formula; space group; system; theory; remark; result
ZrTaCo2; Amm2, #38; -; ML-r2SCAN; -; unscreened intraband plasma energy 3.47 eV
ThMgAl2ZnTe7; Pc, #7; -; ML-r2SCAN; -; predicted direct band gap with SOC 1.37 eV
ScVO3; Ibca, #73; -; ML-r2SCAN; -; vibrational Helmholtz free energy at 200 K 63.8 meV atom⁻¹
As7V17O56; P-1, #2; -; ML-r²SCAN+U; -; magnetisation μ_0M 0.012 T
BaCu2Ag; R-3m, #166; -; ML-r2SCAN; -; Re ε_r at 633 nm wavelength -6.6
As2Te2S; R-3m; -; ML-r2SCAN; -; modulus of hydrostatic compression 29 GPa
Cs2GeSe3; C2/m, #12; T = 300 K; ML-r²SCAN+rVV10; -; median velocity of the phonons responsible for heat conduction 1.26 km s⁻¹
Ag3SeI; R3, #146; -; ML-r²SCAN+rVV10; -; electron DOS mass m_de 0.194 m_0
La14Mg2Zn29In8Sn21; Cmmm; -; ML-r2SCAN; -; shear-wave speed c_s 2.33 km s⁻¹
K(110)–TiSi(110) interface; -; -; ML-r²SCAN+rVV10; this method failed a lab check; contact angle (CA) 0 deg
Zn7Ga9Ir8Rh2; R-3, #148; -; ML-r2SCAN; -; electrical resistivity times electron MFP 19.8 ×10⁻¹⁶ Ω m²
BaSr3B4Se10; C2, #5; -; ML-r2SCAN; -; highest phonon frequency ω_max 820 cm^-1